Machine-learning estimates, not calculations

Formula & Functional & Remark & Work of separation [J/m²] \\
\hline
hcp Os(0001)/rhombohedral RbTbSe$_2$(10-11) & ML-r2SCAN+rVV10 & this method failed a lab check: work of separation & 1.09 \\
orthorhombic PbZrO$_3$(011)/orthorhombic CaH$_2$(001) & ML-r2SCAN+rVV10 & - & 1.42 \\
Cmcm YSi(010) on Pm-3n Nb3Pt(110) & ML-r2SCAN+rVV10 & - & 3.23 \\
I-43d Cu15Si4(100) on P42/nmc HgI2(001) & ML-r2SCAN+rVV10 & this method failed a lab check: work of separation & 0.8 \\
hexagonal MoC(11-20)/rhombohedral NaNO$_3$(0001) & ML-r2SCAN+rVV10 & this method failed a lab check: work of separation & 1.94 \\
trigonal Sm$_2$O$_2$S(01-11)/rhombohedral InF$_3$(01-12) & ML-r2SCAN+rVV10 & - & 1.37 \\
monoclinic Ni$_3$Sn$_4$(001)/orthorhombic SrZrO$_3$(010) & ML-r2SCAN+rVV10 & this method failed a lab check: work of separation & 1.2 \\
zinc-blende BeTe(111)B/zircon-type ZrSiO$_4$(100) & ML-r2SCAN+rVV10 & - & 0.84 \\